Estimated by a model fitted to DFT

formula  method  remark  work of separation [J/m²]
Ru2Si(010)/Nb3B2(110) interface  estimated r²SCAN+rVV10  -  5.1
BaNbO3(110)/AuSn4(110) interface  estimated r²SCAN+rVV10  -  0.8
ZrGe(001)/Cr(110) interface  estimated r²SCAN+rVV10  -  2.9
LaCu2(0001)/Li3N(11-20) interface  estimated r²SCAN+rVV10  this method failed a lab check: work of separation  1.8
Si(110)/SnWO4(010) interface  estimated r²SCAN+rVV10  -  1.1
Nb3B4(001)/PaIr3(100) interface  estimated r²SCAN+rVV10  -  5.1
IrO2(101)/NbAs(001) interface  estimated r²SCAN+rVV10  -  4.9
NbAs(101)/LaPb3(111) interface  estimated r²SCAN+rVV10  -  1.8
Sc5Ge3(0001)/LaNi2(111) interface  estimated r²SCAN+rVV10  -  2.5
ZrSi2(010)/Ag(100) interface  estimated r²SCAN+rVV10  -  2.3
LaRh(001)/CuAl2(101) interface  estimated r²SCAN+rVV10  -  2.7
ScB2(0001)/Th(111) interface  estimated r²SCAN+rVV10  -  4.8
SrAg5(0001)/YNi2(111) interface  estimated r²SCAN+rVV10  -  2.3
Pm-3m TmMg(100) on Cmcm HfSi2(010)  estimated r²SCAN+rVV10  -  4
CrO2(110)/Co2MnSi(111) interface  estimated r²SCAN+rVV10  -  2.8
Sb2Te(0001)/Ag5SbS4(010) interface  estimated r²SCAN+rVV10  this method failed a lab check: work of separation  0.3
InGaO3(0001)/YPO4(110) interface  estimated r²SCAN+rVV10  -  1
PtTe(0001)/HfSiO4(101) interface  estimated r²SCAN+rVV10  this method failed a lab check: work of separation  0.6
Os(10-11)/ZrNi3(10-11) interface  estimated r²SCAN+rVV10  -  5.4
interface between La(111) and Re-terminated ReB2(0001) (rhenium diboride structure)  estimated r²SCAN+rVV10  this method has passed no lab check, and failed one on pairs that react  3.1
Ca4As2O(101)/K2UO4(001) interface  estimated r²SCAN+rVV10  -  0.7
RbHoS2(10-14)/KYS2(10-14) interface  estimated r²SCAN+rVV10  -  1
LaGaO3(110)/cubic ZnS(110) interface  estimated r²SCAN+rVV10  -  0.8
Mg(0001)/Yb(100) interface  estimated r²SCAN+rVV10  -  1.4
Fd-3m LuRh2(100) on Pm-3m ZrRu(100)  estimated r²SCAN+rVV10  -  4.7
C2/c Ba2ZnO3(001) on F-43m ZnSe(110)  estimated r²SCAN+rVV10  -  1.2
interface between Rh(001) and AlN(11−20) (wurtzite structure)  estimated r²SCAN+rVV10  this method failed its lab check  2.7
MgGeP2(001)/Bi2OS2(001) interface  estimated r²SCAN+rVV10  -  0.6
Th2N2Te(101)/CaAgAs(10-10) interface  estimated r²SCAN+rVV10  -  1.4
interface between Cr(110) and Li2O(110) (antifluorite structure)  estimated r²SCAN+rVV10  this method failed a lab check: a work of adhesion's change between two substrates  1.7
Y(0001) on NbB(010) (CrB structure)  estimated r²SCAN+rVV10  this method has passed no lab check, and failed one on pairs that react  3.4
V2AlC(10-10)/Cu(110) interface  estimated r²SCAN+rVV10  -  2.3